Estimates, from a fitted model

ML-estimated band gap energy [eV]:
AgMg₂GaTe₄: 1.9
CsTaSe₂O₇: 4.5
La₀.₉₅Nd₀.₀₅Cl₃: 6.8
ZnSb₁.₂MoAs₀.₈O₇: 3.3
AgPPbS3 (space group P21/c): 2.2
Pb0.51Ge0.49Se: 0.79
Eu₄Mn₂PO₈F₅: 2.6
Gd₄TiHgBi₂O₁₂: 3.1